Estimates, from a fitted model

# ML-estimated forbidden gap [eV]; ML-estimated thermal conductivity [W/(m K)]
Sn2Ag6Zr3Te2S9, 1.2 0.428
InNdBa2S5, 2.8 0.90
Ba8Ge4S15, 3.2 1.00
Ag2Ga2SnSe6, 1.7 0.62
TlI0.25F0.75, 3.0 0.55
Zn0.99Cd0.01S (F-43m), 3.6 14.1
LiNa2P3H2O10, 7.3 1.38
Sn2Ag2IBr5, 2.5 0.212
Ge0.98Sn0.02Te, 0.64 1.60
Ga0.878In0.122As0.03Sb0.97 (F-43m), 0.59 7.6
Be3Cs5As3Si4Sb6, 1.2 1.45
CsSn0.9Pb0.1IBr2, 1.6 0.344
Bi3IO4, 2.3 1.16
Zn1.98Co0.02Mo3O8, 1.7 4.58
HgSnEuSe4, 1.8 0.65
MgTe0.96S0.04, 3.5 4.72